Estimated by a model fitted to DFT

Compound, Space group, System, Method, Result
cubic Y2O3, Ia-3, Mg_Y-V_Y complex, estimated HSE06, "energy lowering upon pairing, Mg_Y(-1) + v_Y(0) → Mg_Y–v_Y(-1) 0.59 eV"
monoclinic HfO2, -, As on O's site next to Ta on Hf's site, surrogate HSE06, binding energy of the neutral pair 2.91 eV
wurtzite AlN, -, S_N substitutional defect with Na occupying one Al site as its nearest neighbour, ML-predicted HSE06, binding energy of the pair in charge state +2 0.52 eV
fluorite CeO2, -, As substituting for Ce paired with Y in place of one Ce atom, surrogate HSE06, binding energy for E_F pinned at mid-gap 0.43 eV
diamond cubic Si, -, complex of Pd substituting for Si and the As-on-Si substitution at nearest-neighbour separation, estimated HSE06, binding energy (positive if they attract) (As_Si(+1) + Pd_Si(-1) + e⁻ → As_Si–Pd_Si(-1)) 0.89 eV
AlAs, F-43m, "Br atom at an interstitial site carrying total charge -1, zinc-blende", surrogate r2SCAN, migration energy 1.1 eV
4H-SiC, P63mc, Cl_Si-P_C pair, ML-HSE06, pair binding energy (Cl_Si(-1) + P_C(+1) → Cl_Si–P_C(0)) 1.62 eV
zircon-type HfSiO4, -, Y_Hf substitutional defect next to the Be_Hf substitutional defect, ML-estimated HSE06, reaction energy gain for Be_Hf(+1) + Y_Hf(0) → Be_Hf–Y_Hf(+1) 1.04 eV